Estimates, from a fitted model

Columns: ML-estimated band gap [eV]; ML-estimated modulus of compression [GPa]; ML-estimated maximum zone-centre phonon frequency [cm⁻¹]
Zr0.13SnTi0.87Se3, 0.68 31.5 291
Cs2Cd0.12Hg5.88S7, 1.62 36.8 331
HgSe4SnSr, 2.06 32.4 248
Hg1.64Cd2.36SeS3 [R3m, No. 160], 1.27 58 305
NaNb0.94Ta0.06O3, 3.43 117 855
Tb0.34Ga1.66O3 [C2/m], 4.78 169 778
Sb3ClO4, 3.12 29.6 672
Al0.6Ga2.4Fe [P42/mnm], 0.35 101 375
Cs0.7MgPRb0.3, 1.80 26.0 330
Li2GaAlS4, 4.23 49.5 465
Pb3I1.92V0.08O2, 2.10 25.7 501
Sr2Cu(SeO3)3, 2.83 48.8 879
YbPbO4, 3.06 166 667
Er1.5Ho0.5SO2, 4.39 126 498
Rb2CdGe3S8, 3.03 22.3 449
CsSm0.25La0.75GeSe4, 2.36 20.7 300